## Cr1 Ge4 Hf1 (Pmma, #51)
ML-r²SCAN results
elastic stiffness constant C13: 52 GPa

## Ca8 In2 Pt1 (C2/m, #12)
ML-r²SCAN results
elastic stiffness constant C13: 19 GPa

## TlO(OH) (Pmn21)
ML-r2SCAN+rVV10 results
elastic stiffness constant C13: 78 GPa

## Co1 Cu1 P2 Zr4 (Pm, #6)
ML-r²SCAN results
elastic stiffness constant C13: 90 GPa

## Hf6 Ni4 Pu1 (P2_1/m, #11)
ML-r²SCAN results
elastic stiffness constant C13: 93 GPa

## Hf1 In5 La3 O14 (P2_1, #4)
ML-r²SCAN results
elastic stiffness constant C13: 108 GPa

## Ba2 Nb1 O6 Y1 (C2/m, #12)
ML-r2SCAN+U results
elastic stiffness constant C13: 102 GPa

## O9 S3 W1 (Cc, #9)
ML-r2SCAN+U results
elastic stiffness constant C13: 20 GPa

## Y11Ga10 (I4/mmm)
ML-r²SCAN results
elastic stiffness constant C13: 44 GPa

## Cr2Ga2C (P63/mmc)
ML-r²SCAN results
elastic stiffness constant C13: 68 GPa

## Mn3 Se1 Te2 (Cc, #9)
ML-r2SCAN+rVV10 and r2SCAN results
elastic stiffness constant C13: 31 GPa

## Ca24 In3 La4 Sc2 (Cm, #8)
ML-r²SCAN results
elastic stiffness constant C13: 11 GPa

## In2 Ir1 La3 (Cmmm, #65)
ML-r²SCAN results
elastic stiffness constant C13: 50 GPa

## Cd2 Ge1 S4 Sr1 (I222, #23)
ML-r2SCAN+rVV10 results
elastic stiffness constant C13: 33 GPa

## Al1 Ca3 (Cmcm, #63)
ML-r²SCAN results
elastic stiffness constant C13: 16 GPa

## Ag4 Cu1 Pt2 (R-3m, #166)
ML-r²SCAN results
elastic stiffness constant C13: 96 GPa